Estimates for ideal, clean interfaces

CdCl2(0001) [R-3m]/Sb2Te3(0001) [R-3m] junction; estimated r2SCAN+rVV10; work of separation: 0.2 J/m²
ZrB2(10-11) [P6/mmm]/Al(100) [Fm-3m] junction; estimated r2SCAN+rVV10; work of separation: 2.7 J/m²
P6222 TaGe2(10-10) on Cmcm CrB(021); estimated r2SCAN+rVV10; work of separation: 4.1 J/m²
Re(0001) [P6_3/mmc]/TiO2(100) [P4_2/mnm] junction; estimated r2SCAN+rVV10 (remark: this method failed a lab check: work of separation); work of separation: 1.5 J/m²